A fitted model's guesses for known or invented materials (not calculations)

Q: What does ML-HSE06 give for a Ni-for-Zn substitution (NiZn) in wurtzstannite Cu₂S₄SnZn (remark: further charges may be stable)?
A: The ε(0/-1) − E_v is 1.03 eV.

Task: estimate the ML-r2SCAN result for Ge₂NiPdTi₂ [Pm, No. 6].
Answer: hole mass 1.46 mₑ

Q: What does ML-HSE06 + spin-orbit coupling give for Al0.5625Ga0.4375As/InP on GaAs(001) (remark: this method failed a lab check)?
A: The valence band step from InP to Al₀.₅₆₂₅Ga₀.₄₃₇₅As is -0.01 eV.

Q: What does ML-r2SCAN+U give for AgFSe(010) surface [C2/m, No. 12]?
A: The workfunction is 5.41 eV.